{"formula": "CaAgGa3", "sg": "I4mm", "xc": "ML-DFT (r2SCAN)", "elastic constant (C44) [GPa]": 29}
{"formula": "Y3BiO7", "sg": "P-1", "xc": "ML-DFT (r2SCAN)", "elastic constant (C44) [GPa]": 81}
{"formula": "CuInGeSe4", "sg": "I-4", "xc": "ML-r²SCAN+rVV10 and r²SCAN", "elastic constant (C44) [GPa]": 31}
{"formula": "Pd2NbGa", "sg": "P4/mmm", "xc": "ML-DFT (r2SCAN)", "elastic constant (C44) [GPa]": 96}
{"formula": "lanthanum diarsenide", "sg": "P21/c", "xc": "ML-DFT (r2SCAN)", "elastic constant (C44) [GPa]": 43}
{"formula": "Li6CrH12Ir4", "sg": "Fddd", "xc": "ML-DFT (r2SCAN)", "elastic constant (C44) [GPa]": 41}
{"formula": "Ca3Sc3Zn5Pd", "sg": "P-6", "xc": "ML-DFT (r2SCAN)", "elastic constant (C44) [GPa]": 31}
{"formula": "Ta4GeC2P", "sg": "P-6m2", "xc": "ML-DFT (r2SCAN)", "elastic constant (C44) [GPa]": 188}